MoO2Cl2 (Cc, No. 9) by ML-r2SCAN => fractional change in magnetic moment per fractional change in volume 0.06
MnSb3N6 (P1) by ML-r2SCAN+U => fractional change in magnetic moment per fractional change in volume 0.39
NNi3Si8 (P4/mmm, No. 123) by ML-r2SCAN => fractional change in magnetic moment per fractional change in volume 2.49
PdNi2Al3 (P4/mmm, No. 123) by ML-r2SCAN => fractional change in magnetic moment per fractional change in volume 3.20
KAgNi2F6 (P4/mmm, No. 123) by ML-r2SCAN+U => fractional change in magnetic moment per fractional change in volume 0.05
K2Yb3Ni6F23 (R32, No. 155) by ML-r2SCAN+U => fractional change in magnetic moment per fractional change in volume 0.01
TiMnIrZn (I-4m2, No. 119) by ML-r2SCAN => fractional change in magnetic moment per fractional change in volume 0.79
WCr4Al (F-43m, No. 216) by ML-r2SCAN => fractional change in magnetic moment per fractional change in volume 9.58
Mn2V2NiGeO9 (P1) by ML-r2SCAN+U => fractional change in magnetic moment per fractional change in volume 0.17
La6ZrTi2Cu3S18 (P21/c) by ML-r2SCAN => fractional change in magnetic moment per fractional change in volume 0.73
LiFeO4 (I4_1md, No. 109) by ML-r2SCAN => fractional change in magnetic moment per fractional change in volume 0.45
Sr6FeTe2 (P-62m, No. 189) by ML-r2SCAN+rVV10 => fractional change in magnetic moment per fractional change in volume 0.34
Nd2Cu(WO4)2(TeO3)2 (P-1, No. 2) by ML-r2SCAN (remark: 4f moments left out) => fractional change in magnetic moment per fractional change in volume 0.06
CrPt2O5 (P-4m2, No. 115) by ML-r2SCAN+U => fractional change in magnetic moment per fractional change in volume 0.67
C5H4CuO4 (Pna2_1, No. 33) by ML-r2SCAN+rVV10 => fractional change in magnetic moment per fractional change in volume 0.01
C10Cl12MnBr2O8S2 (P21/c) by ML-r2SCAN+rVV10 => fractional change in magnetic moment per fractional change in volume -0.01
Cd2MnCoO6 (R3, No. 146) by ML-r2SCAN+U => fractional change in magnetic moment per fractional change in volume 0.56
Na2SrVO(PO4)2 (Pnma, No. 62) by ML-r2SCAN+U => fractional change in magnetic moment per fractional change in volume 0.13
CaIrZnP (P-3m1, No. 164) by ML-r2SCAN => fractional change in magnetic moment per fractional change in volume 0.80
Li2CuAsF6 (P-1, No. 2) by ML-r2SCAN => fractional change in magnetic moment per fractional change in volume 0.02
TiSi4Cr (P4/mmm, No. 123) by ML-r2SCAN => fractional change in magnetic moment per fractional change in volume 6.61
Cr2Ge2P2Pd9Au9 (Cm, No. 8) by ML-r2SCAN => fractional change in magnetic moment per fractional change in volume 0.40
Mg3TaIn4Ga2Ir4 (P3m1, No. 156) by ML-r2SCAN => fractional change in magnetic moment per fractional change in volume 2.58
VTa2NiP4 (P1) by ML-r2SCAN => fractional change in magnetic moment per fractional change in volume 4.95
PdNi6Cu (P4/mmm) by ML-r2SCAN => fractional change in magnetic moment per fractional change in volume 0.93
Cr8Ag2Bi14As7O46 (R3, No. 146) by ML-r2SCAN+U => fractional change in magnetic moment per fractional change in volume 0.14
FeAlAsO (P4/nmm) by ML-r2SCAN => fractional change in magnetic moment per fractional change in volume 0.51
ThMn4Ga8 (I4/mmm) by ML-r2SCAN => fractional change in magnetic moment per fractional change in volume 1.14
Pd2Ni4Zn (C2/m) by ML-r2SCAN => fractional change in magnetic moment per fractional change in volume 0.93
RaFeCoAs2 (I-4m2, No. 119) by ML-r2SCAN => fractional change in magnetic moment per fractional change in volume 0.77
Mn2Ru2Cl5F5 (P-4m2, No. 115) by ML-r2SCAN+U => fractional change in magnetic moment per fractional change in volume 0.10